Rough figures, taken from calculations and perturbed at random

Crystal	Symmetry	System	Method	Result
monoclinic HfO2	-	Y replacing a Hf atom next to the O vacancy	approximate HSE06	binding energy for all-neutral constituents 4.02 eV
HfZrO4	Pc	Ga at a site normally held by Hf directly beside Ti at a site normally held by Hf, an ordered alloy	approximate HSE06	defect-pair binding energy for Ga_Hf(-1) + Ti_Hf(0) → Ga_Hf–Ti_Hf(-1) 0.16 eV
4H-SiC	-	extra, interstitial H atom beside a Cl_C substitution	approximate HSE06	binding energy (positive if they attract) (between neutral defects) 2.76 eV
Si-I	-	one Cl atom in an interstitial position as a nearest neighbour of one Te atom in place of a host Si atom	approximate HSE06	binding energy (positive if they attract) (Fermi level at the conduction band's bottom) 1.11 eV